Q: What does ML-r2SCAN give for CrGe23O48 in P1?
A: The estimated energy band gap is 1.66 eV.

Q: What does ML-r2SCAN+U give for triclinic RaSc₂ZrO₆ in P1?
A: The compression modulus is 134 GPa.

Q: What does ML-r2SCAN give for Sr3AlN3 in P21/c?
A: The κ_L (avg., isotopically pure, 300 K, r2SCAN-BTE) is 2.43 W/(m·K).

Task: estimate the ML-r2SCANh result for Sr2Si3O8 in P21 (remark: without LO-TO splitting).
Answer: ω_max(Γ) 1149 cm^-1

Q: What does ML-r2SCAN+rVV10 give for tetragonal K₂TlCu₂Cl₇ in I4/mmm?
A: The estimated energy band gap is 0.00 eV.

Q: What does ML-r2SCANh give for CaNb2O6 in Pnma?
A: The clamped-ion dielectric permittivity ε(∞) is 4.58.

Q: What does ML-r2SCAN give for orthorhombic Ga₂HfO₅ in Cmcm?
A: The electron band mass is 0.38 m_e.

Task: estimate the ML-r2SCAN result for a (001) slab of orthorhombic Nb₃V₂Ge₃C in Pmmn.
Answer: electron work function 4.36 eV

Task: estimate the ML-r2SCAN with HSE06 band edges result for Cd on Ba's site in Ba3CdNb2O9 in P-3m1 (in the growth that favours it most) (remark: further charges may be stable).
Answer: E_form (E_F at midgap) 1.34 eV

Task: estimate the ML-r2SCAN+rVV10 result for cubic CaPb₃Se₄ in Pm3̄m.
Answer: electron band mass 0.157 m_e

Q: What does ML-HSE06 give for orthorhombic NiFe₂SiO₆ in Pna2₁?
A: The estimated energy band gap is 3.39 eV.

Q: What does ML-r2SCAN give for a (0001) slab of rhombohedral InTiN₂ in R3̄m?
A: The electron work function is 4.04 eV.

Q: What does ML-r2SCAN+rVV10 with HSE06 band edges give for the ferroelectric orthorhombic HfO₂ (110)/SnO (001) heterojunction?
A: The band offset VBM(HfO₂) − VBM(SnO) is -2.86 eV.

Task: estimate the ML-r2SCAN+rVV10 result for orthorhombic CaZn₄Cu₂SnTe₃Se₅ in Ama2 (at 300 K).
Answer: isotope-pure lattice thermal conductivity (LTC) 2.17 W/(m·K)

Q: What does ML-HSE06 give for Mg_Al in spinel ZnAl₂S₄ (remark: further charges may be stable)?
A: The E(0/-) - E_VBM is 0.27 eV.

Task: estimate the ML-r2SCAN result for a (011̄8) slab of rhombohedral MnFe₆Ge in R3̄m.
Answer: electron work function 4.56 eV